Rough figures, taken from calculations and perturbed at random.

With the approximate DFT-r2SCAN functional, the dopant segregation energy (interface minus Si bulk) for antimony occupying Ge or Si lattice sites at the interface of Si0.5Ge0.5 on (001)-oriented silicon (1.69×10¹⁴ per cm²) (remark: the alloy is an ordered stand-in) works out to 0.04 eV.
Our approximate DFT-r2SCAN estimate of the impurity segregation energy (interface minus bulk GaAs) for Be substituting for Al or Ga at the Al0.5Ga0.5As/GaAs(001) interface (1.56×10¹⁴ per cm²) is about -0.1 eV.
We consider substitutional Bi on the P site at the In0.5Al0.5P/In0.5Ga0.5P(001) interface (1.55×10¹⁴ per cm²), for which the approximate DFT-HSE06 impurity segregation energy (interface minus bulk In0.5Al0.5P) is -0.18 eV.
For O_i at the Si0.5Ge0.5/Ge(001) heterointerface (1.55×10¹⁴ per cm²) (remark: the alloy is an ordered stand-in), approximate DFT-r2SCAN gives the impurity segregation energy (interface minus bulk Si0.5Ge0.5) as about 0.00 eV.
This section concerns Al substituting for Ge or Si at the interface between Si0.5Ge0.5 and the Ge(001) substrate (1.55×10¹⁴ per cm²) (remark: the alloy is an ordered stand-in), whose impurity segregation energy (interface minus bulk Si0.5Ge0.5) in approximate DFT-r2SCAN is -0.22 eV.
For Zn substituting for Al or Ga at the Al0.25Ga0.75As/GaAs(001) interface (0.78×10¹⁴ per cm²), the approximate DFT-r2SCAN impurity segregation energy (interface minus bulk Al0.25Ga0.75As) is -0.1 eV.
Checked the approximate DFT-HSE06 dopant segregation energy (interface minus Si bulk) for Li as an interstitial at the interface of GaP on Si(001) (1.69×10¹⁴ per cm²) and got 0.05 eV.
In the case of aluminum occupying Ge or Si lattice sites at the interface of Si0.75Ge0.25 on (110)-oriented silicon (1.19×10¹⁴ per cm²) (remark: the alloy is an ordered stand-in), the impurity segregation energy (interface minus bulk Si0.75Ge0.25) from approximate DFT-HSE06 is about -0.02 eV.
